Neural-network predictions (not simulated directly)

When non-crystalline arsenic-tellurium-selenium (36 at.% As, 33 at.% Te and 31 at.% Se) is calculated with ML-r2SCAN+rVV10 (remark: a learned potential made the glass), the formation energy per atom is 0.05 eV atom⁻¹.
We ran ML-r2SCAN on amorphous iron-barium-gold (71 at.% Fe, 23 at.% Ba and 6 at.% Au) (remark: a learned potential made the glass) and found that its formation energy per atom is 0.13 eV atom⁻¹.